A fitted model's guesses (not simulated directly)

P63/mmc WB2(10-12) on P4/ncc Sr3SiO5(101) | ML-r2SCAN+rVV10 with HSE06 band edges (remark: this method failed a lab check) | electron barrier: 2.5 eV
a-LaN (atomic ratio La:N = 72:28) | ML-r2SCAN (remark: a learned potential made the glass) | formation energy: -0.7 eV/atom
InAs/In0.5Al0.5As on InAs0.4375P0.5625(110) | ML-HSE06 + SOC (remark: this method failed a lab check) | electron barrier from the first layer into the second: 0.5 eV
KTaO3/AgTa0.25Nb0.75O3 heterostructure, (001) orientation, at the in-plane lattice constant of LSAT | an ML model of a dielectric-dependent hybrid + SOC (remark: this method failed a lab check) | hole barrier from the first layer into the second: -1.2 eV
As2H4N2Si7 in P-1 | ML-r2SCAN+rVV10 | hole mass: 0.9 m_e
KTe3O6F in R-3, (0001) surface, from the bulk band edges | ML-HSE06 | ionization energy: 5.8 eV
crystalline NbTaN2 on amorphous ZrO2 | ML-r2SCAN (remark: a learned potential made the glass; this method failed a lab check) | effective work function: 3.9 eV
SiSb7As16Se42S6 in P4/n | ML-r2SCAN | predicted band gap: 0.0 eV
LaScO3/Ca0.5Pb0.5Hf0.5Ge0.5O3 heterostructure, (001) orientation, at the in-plane lattice constant of K0.5Ag0.5TaO3 | an ML model of a dielectric-dependent hybrid + SOC (remark: this method failed a lab check) | electron barrier from the first layer into the second: -0.8 eV
Ir6ZnAl5 in Immm, (011) surface | ML-r2SCAN | work function: 4.6 eV
C6MgN6O6Sr2 in R-3, oxygen monovacancy (VO) | ML-HSE06 (remark: further charges may be stable) | transition level above valence band (0/-1): 5.2 eV
Ti3Nb2InGe3 in P21/c, (001) surface | ML-r2SCAN | surface energy: 1.7 J/m²